{"compound": "Sc7Cu2Te2", "space_group": "Imm2, #44", "system": "neutral Sc vacancy defect (Vac_Sc), Sc-rich", "method": "ML-DFT (r2SCAN)", "formation energy [eV]": 1.5}
{"compound": "Fe10Cu2Pd9Rh3", "space_group": "Cmmm, #65", "system": "(133) surface", "method": "an ML model of the study of adsorption in HSE06 (starting from r²SCAN's structures)", "adsorption energy of H by HSE06 [eV]": -0.6}